Machine-learning estimates, not calculations

Compound & Symmetry & Case & Theory & Binding energy (positive if they attract) (between neutral defects) [eV] \\
\hline
monoclinic HfO2 & P21/c & Ca on Hf's site next to Te on O's site & ML-estimated HSE06 & 3.45 \\